Values estimated by a neural network for known or invented materials (not simulated directly):

* HfBr$_{3}$Cl [Cc]: ML-HSE06 hybrid DFT predicted band gap 4.38 eV
* Rb$_{4}$SnTe$_{4}$ [P4$_{2}$/n]: ML-HSE06 hybrid DFT predicted band gap 2.03 eV
* KCu$_{4}$F$_{10}$ [I4/mmm]: ML-HSE06 hybrid DFT predicted band gap 0.00 eV
* K$_{4}$Ag$_{6}$BaF$_{24}$ [P1]: ML-HSE06 hybrid DFT predicted band gap 2.90 eV
* Mg3Tl2Te2O12 [P21/c]: ML-HSE06 hybrid DFT predicted band gap 2.57 eV
* Gd$_{16}$Si$_{7}$CBr$_{16}$ [P2$_{1}$]: ML-HSE06 hybrid DFT predicted band gap 0.14 eV
* K$_{2}$NbI$_{4}$Br$_{2}$ [C2/m]: ML-HSE06 hybrid DFT predicted band gap 1.49 eV
* Ba$_{2}$GeSbAs [P2$_{1}$/m]: ML-HSE06 hybrid DFT predicted band gap 0.00 eV